CdGa4As4S [R3m, #160], scandium replacing cadmium, defect formation energy minimized over growth conditions / ML-r²SCAN with HSE06 band edges (remark: further charges may be stable) / defect formation energy at mid-gap 1.2 eV
Y2Ta3PdCa4 [P-4m2, #115] / ML-r²SCAN / rigidity modulus 21 GPa
LuBi2O4Cl [P4/mmm, #123] / ML-r²SCAN (remark: without LO-TO splitting) / highest optical phonon frequency at Γ 552 cm-1
single-layer ZrS2/CoSi2(110) interface / ML-r²SCAN+rVV10 / work of adhesion W_adh for rigid separation 0.8 J/m²
interface between BiLaO3 and Si / ML-r²SCAN with hybrid band edges (remark: a learned potential made the glass; this method failed a lab check) / conduction band offset (CBO, the insulator relative to the semiconductor) 0.8 eV
amorphous Si70Ni30 oxynitride with 26% N / ML-r²SCAN+rVV10 (remark: a learned potential made the glass) / formation energy -2.2 eV/atom
CdPb4Se5 [P1, #1] / ML-r²SCAN+rVV10 / average electron effective mass 0.3 m0
Ta15PN16 [Im-3m, #229] / ML-r²SCAN / rigidity modulus 149 GPa
sillenite Bi12GeO20(110) with a cubic GaP(110) overlayer / ML-r²SCAN+rVV10 (remark: this method failed a lab check) / work of separation (WoS) 0.7 J/m²
tetragonal Sn(100) on top of cubic CaSe(100) / ML-r²SCAN+rVV10 with HSE06 band edges (remark: this method failed a lab check) / n-type Schottky barrier height 1.4 eV
bcc Na(110) on top of cubic CdS(110) / ML-r²SCAN+rVV10 with HSE06 band edges (remark: this method failed a lab check) / n-type Schottky barrier height -0.1 eV
YWN3 [C2/c, #15], hydrogen in an interstitial position / ML-HSE06 (remark: further charges may be stable) / (−1/0) level relative to the valence band maximum 3.0 eV
Sr3Ir on amorphous ZrO2 with 2 O/nm² between them / ML-r²SCAN (remark: a learned potential made the glass) / work of adhesion Wad for rigid separation 3.0 J/m²
Ag2InGaO4 [P-3m1], Ge on Ga's site / ML-r²SCAN with HSE06 band edges (remark: further charges may be stable) / (0/+1) level relative to the valence band maximum 1.7 eV
cubic Lu2O3(100) with a hexagonal Nb3Se4(10-10) overlayer / ML-r²SCAN+rVV10 (remark: this method failed a lab check) / work of separation (WoS) 1.5 J/m²
Sr2MgCa4Cu3 [P-4m2, #115] / ML-r²SCAN / ωp 3.4 eV